* Cs₂Sn₃Te₈S₆ (Cmm2, #35): ML-DD-RSH-CAM with spin-orbit coupling predicted energy band gap 1.65 eV
* Au(111)–Ti-terminated Ti₂SC(0001) interface: ML-r2SCAN+rVV10 (remark: this method failed a lab check) work of separation 4.22 J/m²
* Si₀.₆₂₅Ge₀.₂₅Sn₀.₁₂₅/Si₁₋ₓGeₓ (x = 0.9375) heterojunction, coherently strained to (110)-oriented Ge: ML-HSE06 with spin–orbit coupling (remark: this method failed a lab check) valence-band offset (Si₀.₆₂₅Ge₀.₂₅Sn₀.₁₂₅ minus Si₀.₀₆₂₅Ge₀.₉₃₇₅) -0.26 eV
* Ca₃La₈Y₃Ni₂₀ (P3̄m1, #164): ML-r2SCAN meta-GGA G 23.1 GPa
* CuHg8Mg3Te12 (P-31m), (11-20) surface: ML-r2SCAN+rVV10 surface energy 0.34 J/m²
* NaFe₄In₅W₆O₃₂ (P1, #1): ML-r2SCAN+U predicted energy band gap 2.54 eV
* amorphous Ta56Si42Sc2 oxide: ML-r2SCAN meta-GGA (remark: a learned potential made the glass) energy of formation per atom -2.95 eV per atom
* non-crystalline Hf₀.₄₂Lu₀.₄Si₀.₁₈O₁.₈: ML-r2SCAN meta-GGA (remark: a learned potential made the glass) static k value 14.2
* PbHfO₃/KNbO₃ heterojunction, coherently strained to (001)-oriented SrZrO₃: an ML model of a dielectric-dependent hybrid with spin–orbit coupling (remark: this method failed a lab check) valence-band offset (PbHfO₃ minus KNbO₃) 0.49 eV
* hexagonal Ni₃N(0001)/orthorhombic CaZrO₃(100) contact: ML-r2SCAN+rVV10 with HSE06 band edges (remark: this method failed a lab check) n-type Schottky barrier height 1.81 eV
* Mn5O6 (C2/m), (10-1) surface: ML-r2SCAN meta-GGA ionisation energy 4.09 eV
* K-doped W at 650 K: ML-r2SCAN meta-GGA grain-boundary segregation free energy ΔG_seg -2.71 eV
* Ca₂CdSeS₂ (P2₁/c, #14), Tl_Cd center: an ML model of the study of a defect (r2SCAN+rVV10, against HSE06's band edges) (remark: further charges may be stable) defect formation enthalpy at mid-gap EF under the growth conditions most favourable to the defect 0.61 eV
* β-SrGe(PO₄)₂: ML-r2SCAN meta-GGA electron band mass 0.61 m₀
* Rh (Fm3̄m, #225), dilute Sc dopant: ML-r2SCAN meta-GGA dissolution energy from the elemental solute -2.36 eV
* Mg₃B₂N₄ (P4₂/n, #86): ML-r2SCAN meta-GGA lattice contribution to the thermal conductivity at room temperature (directional average, single isotope per element, r2SCAN + BTE) 7.0 W m⁻¹ K⁻¹
* Co3Ni10Pd2S24 (Fmm2): ML-r2SCAN meta-GGA ħω_p 1.63 eV
* Ge₄H₄BaO₆ (P2/m, #10): ML-HSE06 hybrid DFT predicted energy band gap 4.85 eV
* fcc Pd, dilute Hf dopant: ML-r2SCAN meta-GGA dissolution energy from the elemental solute -3.78 eV
* Rb5Sc3Tc2As6O27 (P21/c), at 300 K: ML-r2SCAN meta-GGA isotopically pure κph 1.02 W m⁻¹ K⁻¹
* Rb₇HfSc₇Ag₂Te₁₇ (013̄) (P1̄, #2): ML-r2SCAN meta-GGA ionisation energy 4.37 eV
* NbIr contact to InP(110): ML-r2SCAN with HSE06 band edges (remark: this method failed a lab check) n-type Schottky barrier height 0.29 eV
* film of orthorhombic Nb₂B₃(010) on cubic HfW₂(100): ML-r2SCAN+rVV10 (remark: this method failed a lab check) work of separation 5.51 J/m²
* Mg₂Ge₂As₃N (100) (C2, #5): ML-r2SCAN meta-GGA surface energy 0.84 J/m²